Learned estimates of DFT results for real and hypothetical materials

When GeOSe [P2_1/c] is calculated with ML-r²SCAN+rVV10, the widest phononic band gap is 246 cm^-1.

We ran ML-r²SCAN+rVV10 on AgGa4InSe8 [C2] and found that its widest phononic band gap is 12 cm^-1.

When MgSr4O5 [C2/m] is calculated with ML-DFT (r2SCAN), the widest phononic band gap is 2 cm^-1.

When Cs3Ga3NaSmTe8 [Pnn2] is calculated with ML-r²SCAN+rVV10, the widest phononic band gap is 17 cm^-1.

When CCuF2O3Sr [Pbcm] is calculated with ML-DFT (r2SCAN), the widest phononic band gap is 332 cm^-1.

We ran ML-r²SCAN+rVV10 on Ba3Li6Pt2S16Zr3 [P3] and found that its widest phononic band gap is 15 cm^-1.

We ran ML-r²SCAN+rVV10 on In(BrO3)3 [R-3] and found that its widest phononic band gap is 219 cm^-1.

We ran ML-DFT (r2SCAN) on Nb3Ni12Y [I4_1/acd] and found that its widest phononic band gap is 1 cm^-1.

We ran ML-DFT (r2SCAN) on GeSr2Zn [Pmc2_1] and found that its widest phononic band gap is 6 cm^-1.

We ran ML-DFT (r2SCAN) on EuAcO3 [R-3] and found that its widest phononic band gap is 19 cm^-1.

When Au3Bi2F13SeV [R3m] is calculated with ML-r²SCAN+rVV10, the widest phononic band gap is 60 cm^-1.

When P4Sb3As [P-43m] is calculated with ML-r²SCAN+rVV10, the widest phononic band gap is 69 cm^-1.